Learned estimates of DFT results for known or invented materials.

[ML-r²SCAN+rVV10] lithium hydride (100) [Fm-3m] grown on hafnium oxide (110) [Pca2_1] (remark: this method failed a lab check): work of separation per unit area = 1.33 J/m²
[ML-r²SCAN+rVV10] niobium nitride (100) [Fm-3m] grown on ferric oxide (0001) [R-3c] (remark: this method failed a lab check): work of separation per unit area = 2.08 J/m²
[ML-r²SCAN+rVV10] Mo3Te4(10-11) [R-3] grown on ruthenium(10-11) [P6_3/mmc], coincidence cell 2 (remark: this method failed a lab check): work of separation per unit area = 2.28 J/m²
[ML-r²SCAN+rVV10] sodium peroxide (0001) [P-62m] grown on BaMg2P2(0001) [P-3m1] (remark: this method failed a lab check): work of separation per unit area = 1.41 J/m²
[ML-r²SCAN+rVV10] lanthanum copper oxysulfide (102) [P4/nmm] grown on zinc tin antimonide (110) [I-42d] (remark: this method failed a lab check): work of separation per unit area = 0.63 J/m²
[ML-r²SCAN+rVV10] rubidium hydride (110) [Fm-3m] grown on silicon nitride (10-10) [P6_3/m] (remark: this method failed a lab check): work of separation per unit area = 2.03 J/m²
[ML-r²SCAN+rVV10] thorium monophosphide (100) [Fm-3m] grown on thallium bromide (110) [Pm-3m] (remark: this method failed a lab check): work of separation per unit area = 0.83 J/m²
[ML-r²SCAN+rVV10] Pnma SrIn2O4(100) on Pm-3m YPt3(110) (remark: this method failed a lab check): work of separation per unit area = 2.77 J/m²
[ML-r²SCAN+rVV10] iron platinum (001) [P4/mmm] grown on zirconium dihydride (101) [I4/mmm] (remark: this method failed a lab check): work of separation per unit area = 3.42 J/m²
[ML-r²SCAN+rVV10] FeAl6(111) [Cmcm] grown on gallium fluoride (0001) [R-3c], coincidence cell 2 (remark: this method failed a lab check): work of separation per unit area = 2.15 J/m²
[ML-r²SCAN+rVV10] tin(110) [I4_1/amd] grown on beryllium selenide (110) [F-43m] (remark: this method failed a lab check): work of separation per unit area = 0.34 J/m²
[ML-r²SCAN+rVV10] PdCoO2(01-15) [R-3m] grown on titanium ditelluride (0001) [P-3m1] (remark: this method failed a lab check): work of separation per unit area = 1.23 J/m²
[ML-r²SCAN+rVV10] zirconium trisulfide (001) [P2_1/m] grown on gallium nitride (110) [F-43m] (remark: this method failed a lab check): work of separation per unit area = 0.42 J/m²
[ML-r²SCAN+rVV10] P63/mmc MoSe2(0001) on Fm-3m YSe(100) (remark: this method failed a lab check): work of separation per unit area = 0.86 J/m²
[ML-r²SCAN+rVV10] nickel monoaluminide (110) [Pm-3m] grown on tantalum hemicarbide (01-11) [P-3m1] (remark: this method failed a lab check): work of separation per unit area = 3.36 J/m²
[ML-r²SCAN+rVV10] Cu3Au(100) [Pm-3m] grown on YAG(110) [Ia-3d] (remark: this method failed a lab check): work of separation per unit area = 1.68 J/m²
[ML-r²SCAN+rVV10] ScAlN2(100) [Pmc2_1] [wurtzite (11-20)] grown on iron(II) fluoride (101) [P4_2/mnm] (remark: this method failed a lab check): work of separation per unit area = 2.14 J/m²
[ML-r²SCAN+rVV10] trinickel silicide (100) [Pm-3m] grown on GST(0001) [P-3m1] (remark: this method failed a lab check): work of separation per unit area = 2.28 J/m²
[ML-r²SCAN+rVV10] C2/m Ni3Sn4(001) on F-43m GaAs(100) (remark: this method failed a lab check): work of separation per unit area = 1.46 J/m²
[ML-r²SCAN+rVV10] silver thiophosphate (100) [Pmn2_1] grown on barium disilicate (100) [Pnma] (remark: this method failed a lab check): work of separation per unit area = 0.39 J/m²
[ML-r²SCAN+rVV10] strontium sulfide (100) [Fm-3m] grown on gold(111) [Fm-3m] (remark: this method failed a lab check): work of separation per unit area = 0.92 J/m²
[ML-r²SCAN+rVV10] Cmcm LaRh(010) on I4/mmm BaO2(110), fit 2 (remark: this method failed a lab check): work of separation per unit area = 1.87 J/m²
[ML-r²SCAN+rVV10] cobalt disilicide (111) [Fm-3m] grown on bismuth scandate (010) [Cc] (remark: this method failed a lab check): work of separation per unit area = 1.91 J/m²
[ML-r²SCAN+rVV10] I4/mmm BaO2(001) on Im-3m W(100) (remark: this method failed a lab check): work of separation per unit area = 5.17 J/m²